ML-r²SCAN shifted to the HSE06 gap gives NaBrF2 (P6_3/mmc, hexagonal) a direct absorption onset at α = 1 μm⁻¹ of 5.5 eV.
ML-r²SCAN gives O4SrInAl5 (P-6m2) a shear wave velocity of 3.3 km/s.
ML-r²SCAN+rVV10 predicts that a Ga(010)/MgF2(101) (rutile type) stack (remark: this method failed a lab check) has a metal–substrate work of adhesion Wa (not exceeding 2σ_metal) of 0.38 J m-2.
ML-r²SCAN gives Li3Co2Ga3 (P-62m, hexagonal) a tensile modulus of 98 GPa.
ML-HSE06+D3 predicts that Cu2SnAlTe4 (I-4, tetragonal) has a magnetic moment of 0.00 Bohr magnetons per atom.
ML-r²SCAN+rVV10 gives the trigonal Ti6O(0001)/cubic Ge(110) interface an interface dipole of 0.0 eV.
ML-r²SCAN predicts that MgAg2Ir2 (C2/m, monoclinic) has a second-order elastic constant C11 of 251 GPa.
ML-r²SCAN gives CrAg8Pd4Au (Pmm2) an interband ε2 at 5 eV of 4.5.